Estimated by a model fitted to DFT

According to ML-HSE06, Mg replacing a Hf atom paired with a Si atom occupying an O site in HfO2 [Pca21] (remark: shallow levels aren't counted) has a ε(+4/+2) − E_V of 2.7 eV. At the ML-predicted HSE06 level, Be occupying one La site next to an extra Be atom between lattice sites in hexagonal La2O3 [P-3m1] shows an association energy for Be_La(-1) + Be_i(0) → Be_La–Be_i(-1) of 0.98 eV. According to ML-HSE06, one Se atom in place of a host S atom in the first coordination shell of the La-on-W substitution in bulk 2H-WS2 has a complex binding energy for total charge +1 of 0.17 eV. At the ML-predicted HSE06 level, the first-neighbour pair formed by substitutional Ge on the Mo site and a vacant S site in bulk 2H-MoS2 (remark: shallow levels aren't counted) shows a 0/-1 level relative to the VBM of 0.14 eV. According to ML-HSE06, the first-neighbour pair formed by Fe at an interstitial site and the Ge-on-Zr substitution in monoclinic ZrO2 (remark: shallow levels aren't counted) has a thermodynamic charge transition level (+3/+2) from the valence band of 1.63 eV. At the ML-predicted HSE06 level, La on Al's site next to a vacancy of N in wurtzite AlN shows a binding energy associated with La_Al(0) + v_N(+3) → La_Al–v_N(+3) of 2.28 eV. According to surrogate HSE06, one K atom in an interstitial position as a nearest neighbour of an extra F atom between lattice sites in β-Ga2O3 (remark: shallow levels aren't counted) has a +1/0 ionization level above the VBM of 0.9 eV. According to surrogate HSE06, substitutional Zn on the Cu site directly beside the P-on-O substitution in cuprite Cu2O has a binding energy (positive if they attract) (P_O(0) + Zn_Cu(+1) → P_O–Zn_Cu(+1)) of 0.57 eV.